ML-HSE predicts that Ga<sub>2</sub>UO<sub>6</sub> [P321] has a predicted band gap of 3.78 eV. ML-r2SCAN+rVV10 predicts that I4/mmm In(001) on C2/m NbAs2(10-1), fit 2 (remark: this method failed a lab check) has a work of separation of 1.09 J/m². ML-r²SCAN gives Lu<sub>2</sub>Ge<sub>2</sub>O<sub>7</sub> [P2<sub>1</sub>/m] a mean lattice thermal conductivity with one isotope of each element at 300 K by the Boltzmann equation in r2SCAN of 6.2 W/(m K). ML-HSE06 with spin–orbit coupling gives the InGaP (In content 56.25%)/AlGaAs (Al content 68.75%) heterojunction, coherently strained to (110)-oriented In<sub>0.3125</sub>Ga<sub>0.6875</sub>As (remark: this method failed a lab check) a hole barrier from the first layer into the second of -0.10 eV. ML-r²SCAN gives the neutral Si vacancy (V<sub>Si</sub>) in AlCo<sub>6</sub>Si<sub>2</sub> [P4<sub>2</sub>/mnm] (Si-rich) a defect formation energy of 2.39 eV. ML-r²SCAN gives crystalline Ta3NbC4 on amorphous ZrO2 with 7 O/nm² between them (remark: a learned potential made the glass; this method failed a lab check) an effective work function of 3.91 eV. ML-r²SCAN predicts that Al<sub>3</sub>InFe<sub>20</sub>AsSe<sub>3</sub>(112) surface [P4/nmm] has a work function of 4.42 eV. ML-r2SCAN+rVV10 gives a-NbTaHfYO<sub>x</sub> (Nb:Ta:Hf:Y = 36:27:23:14) (remark: a learned potential made the glass) a Young's modulus of 96 GPa. ML-r²SCAN gives Zn<sub>15</sub>Ga<sub>2</sub>GeRh<sub>18</sub> [R-3m] a plasma frequency of 5.81 eV. ML-RPBE gives V<sub>2</sub>CN(10-11) surface [R-3m] an adsorption energy of H by RPBE of -0.42 eV. ML-r²SCAN gives a dilute Se solute in Co [Fm-3m] a heat of solution from its element of 1.01 eV. ML-r²SCAN gives Ba<sub>6</sub>AlIr<sub>2</sub>O<sub>12</sub> [C2/m] (remark: without LO-TO splitting) a top optical phonon of 723 cm-1. ML-GGA-PBEsol gives a neutral Co vacancy in RhTi24Co47 [P1] (Co-rich) a defect formation energy of 0.98 eV. ML-r²SCAN predicts that HfPdAg [Cmcm] has a plasma frequency of 4.38 eV. ML-r2SCAN+rVV10 gives amorphous Hf57Mo43 oxynitride with 71% N (remark: a learned potential made the glass) a density of 8.38 g/cm³. ML-r2SCAN+rVV10 with HSE06 band edges predicts that the Nd<sub>2</sub>O<sub>2</sub>Se(0001) (P-3m1)/SrTiO<sub>3</sub>(100) (Pm-3m) interface, coincidence cell 2 (remark: 4f levels left out) has a valence offset (film less substrate) of 1.64 eV. ML-r2SCAN+rVV10 gives a bilayer of TlTaF<sub>6</sub> (remark: this method failed a lab check) a work of separation of 0.317 J/m². ML-r2SCAN+U+rVV10 gives Sr<sub>2</sub>Au<sub>2</sub>O<sub>5</sub> [Pna2<sub>1</sub>] a predicted band gap of 2.23 eV. ML-HSE gives KAg(NO<sub>3</sub>)<sub>2</sub> [P2<sub>1</sub>] a predicted band gap of 4.35 eV. ML-r²SCAN gives Ti3TaSn2 [P-3m1] a shear modulus of 58 GPa. ML-r²SCAN predicts that LiZn<sub>2</sub>VMoO<sub>8</sub> [R3] has a bulk modulus of 42.5 GPa. ML-r²SCAN predicts that Sc<sub>3</sub>MgRh<sub>2</sub> [P4/mmm] has a bulk modulus of 88 GPa. ML-r²SCAN gives Co6Mn6Y [Immm, orthorhombic] a shear modulus of 70 GPa. ML-r²SCAN gives Rb6Zr2O7 [C2/c] a bulk modulus of 34.9 GPa.